{"compound": "melt-quenched amorphous W12Se65Te18Ga5", "method": "ML-r²SCAN+rVV10", "remark": "a learned potential made the glass", "Young's modulus [GPa]": 19}
{"compound": "melt-quenched amorphous 58.1ZnO–34.4HfO2–7.5B2O3 (mol%)", "method": "ML-r²SCAN+rVV10", "remark": "a learned potential made the glass", "Young's modulus [GPa]": 104}
{"compound": "melt-quenched amorphous Si0.7Al0.3O1.715N0.09", "method": "ML-r²SCAN+rVV10", "remark": "a learned potential made the glass", "Young's modulus [GPa]": 86}
{"compound": "a-Fe62B22Mg16", "method": "ML-r2SCAN", "remark": "a learned potential made the glass; the modulus is about 15% above a fully relaxed glass's", "Young's modulus [GPa]": 137}